Surrogate-model predictions for known or invented materials

ML-DFT-r2SCAN run on Zn2InGaCo5GeP2 in Pmm2 finished: E_f = -0.21 eV/atom
ML-DFT-r2SCAN run on La5Mg4In4Ir4Rh3 in I4/mmm finished: E_f = -0.66 eV/atom